Machine-learning estimates, not calculations

| crystal | space group | system | theory | result |
|---|---|---|---|---|
| diamond-cubic Ge | Fd-3m | Sn on Ge's site next to interstitial vanadium (V, which isn't a vacancy) | ML-estimated HSE | binding energy of the complex (isolated defects minus complex) for Sn_Ge⁰ + vanadium_i⁺¹ → (Sn_Ge-vanadium_i)⁺¹ 0.12 eV |
| α-quartz silica | - | aluminum replacing silicon adjacent to sodium replacing silicon (Al_Si–Na_Si) | estimated HSE | binding energy of the complex (isolated defects minus complex) for Al_Si⁻¹ + Na_Si⁻² → (Al_Si-Na_Si)⁻³ -0.99 eV |
| bixbyite In2O3 | Ia-3 | Ca on In's site next to Mo on In's site | ML-estimated HSE | binding energy of the complex (isolated defects minus complex) for Ca_In⁻¹ + Mo_In⁺³ → (Ca_In-Mo_In)⁺² 1.37 eV |
| rutile SnO2 | P42/mnm | W on Sn's site next to interstitial Na | surrogate HSE | binding energy of the complex (isolated defects minus complex) for W_Sn⁺¹ + Na_i⁺¹ → (W_Sn-Na_i)⁺² -0.29 eV |